# Learned estimates of DFT results for real and hypothetical materials (not simulated directly)

- Mg2VO4 [Pbam], (201) surface, from the bulk band edges: ML-r²SCAN+U VBM depth below vacuum 4.96 eV
- TiAuSi2 [P4/nmm], (112) surface: ML-r2SCAN workfunction 4.61 eV
- Ca2Ru7O18 [P-1]: ML-PBEsol+U high-frequency dielectric constant 14.6
- Mg2AlSbN4 [Pmn2_1], (010)-oriented surface: ML-r2SCAN VBM depth below vacuum 4.85 eV
- RuO2 contact to SiGe(001): ML-r²SCAN with HSE06 band edges (remark: this method failed a lab check) n-type SBH 0.70 eV
- film of rhombohedral NaErS2(0001) on cubic CaTe(100): ML-r²SCAN+rVV10 with HSE06 band edges (remark: 4f levels left out) valence band step from CaTe to NaErS2 -0.32 eV
- β-(AlxGa1−x)2O3 (x = 0.25)/β-AlInxGa1−xO3 (x = 0.5) on β-In0.25Ga1.75O3(001): an ML model of a dielectric-dependent hybrid + SOC (remark: this method failed a lab check) conduction band step from β-Al0.5Ga1.5O3 to β-AlIn0.5Ga0.5O3 -0.12 eV
- indium in aluminum at 750 K: ML-r2SCAN free energy change per solute atom on segregation from the bulk to grain boundaries -0.50 eV